Values estimated by a neural network for known or invented materials (not calculations)

[ML-r2SCAN meta-GGA] Ni14FeSi (space group I4/mmm), (102) surface: sulfur adsorption energy calculated with the r²SCAN functional = -2.28 eV
[ML-HSE06 hybrid DFT] Sc2MnB10 (space group #55): estimated bandgap energy = 0.00 eV
[ML-r2SCAN meta-GGA] HoCoGe5 (space group P4/mmm): E_f = -0.22 eV/atom
[ML-r2SCAN meta-GGA] (0001)-oriented AgCoS2 surface (space group #194): ionization potential (IP) = 4.14 eV
[ML-r2SCAN meta-GGA] ThBeB3 (space group P4/mbm), neutral Be vacancy, Be-rich: E_form = 0.92 eV
[ML-r2SCAN+rVV10 with HSE06 band edges] SbPSe4 (space group #2), tellurium dopant on an antimony site (remark: further charges may be stable): acceptor level (0/−1) above Ev = 0.92 eV
[ML-r2SCAN+rVV10] bilayer HfCl3 (remark: this method failed a lab check): work of separation W_sep = 0.199 J m⁻²
[ML-HSE06+SOC] ZnS/MgS heterostructure grown on In0.5Al0.5As0.625Sb0.375(001) (remark: this method failed a lab check): VBO (ZnS − MgS) = 1.14 eV
[ML-r2SCAN+rVV10] K4Ba2Th2Ga4Se3S9 (space group P-1), (21-1) surface, from the bulk band edges: ionization potential (IP) = 4.17 eV
[ML-r2SCAN meta-GGA] (101)-oriented Sc7Ti7Al2In2Se4 surface (space group #44): surface energy per unit area = 1.32 J m⁻²
[ML-r2SCAN with hybrid band edges] amorphous Y0.9Sc0.1Se1.5 on InGaAs2 (remark: a learned potential made the glass; this method failed a lab check): ΔEc (Y0.9Sc0.1Se1.5 minus InGaAs2) = 1.85 eV
[ML-r2SCAN+rVV10] amorphous Hf84Nb12Pb4 oxide (remark: a learned potential made the glass): formation energy = -3.55 eV/atom
[ML-r2SCAN+rVV10] AlFeO5 (space group #129): E_f = -1.42 eV/atom
[ML-HSE06 hybrid DFT] Cr2In8AgMoP7F55 (space group #2): estimated bandgap energy = 1.86 eV
[ML-r2SCAN and r2SCAN+rVV10] HfSn2O6 (space group Pmn21): high-frequency dielectric constant = 4.18
[ML-r2SCAN meta-GGA] Hf2CoAl3 (space group P63/mmc): shear modulus = 101 GPa
[ML-r2SCAN meta-GGA] (101)-oriented LaPdPt surface (space group #74): surface energy per unit area = 1.24 J m⁻²
[ML-r2SCAN+U] Ca5MgO6 (space group #12), neutral oxygen vacancy, O-rich: E_form = 7.24 eV
[ML-HSE06+SOC] In0.8125Ga0.1875As/AlAs0.75Sb0.25 heterostructure grown on ZnTe(001) (remark: this method failed a lab check): VBO (In0.8125Ga0.1875As − AlAs0.75Sb0.25) = 0.08 eV
[ML-r2SCAN+rVV10] amorphous Ba62Mo38 oxide (remark: a learned potential made the glass): density ρ = 5.35 g/cm³
[ML-r2SCAN meta-GGA] TiNi2Ga/AlN(000-1) stack: specific interfacial energy = 2.00 J m⁻²
[ML-r2SCAN meta-GGA] HfMn3In12Mo2 (space group F-43m): shear modulus = 34.1 GPa
[ML-r2SCAN meta-GGA] YMg7 (space group #215): intraband plasma frequency = 4.25 eV
[ML-r2SCAN meta-GGA] amorphous Mn66Al22Si12 oxide (remark: a learned potential made the glass): formation energy = -2.18 eV/atom